Surrogate-model predictions

crystal; symmetry; system; functional; remark; result
monoclinic HfO2; P21/c; B on the Hf site next to C replacing an O atom; estimated HSE06; -; binding energy (Fermi level at the host's own trapped hole's level) 2.65 eV
monoclinic ZrO2; P21/c; In on Zr's site next to Sn on Zr's site; surrogate HSE06; shallow levels aren't counted; ε(-1/-3) referenced to the valence band edge 4.33 eV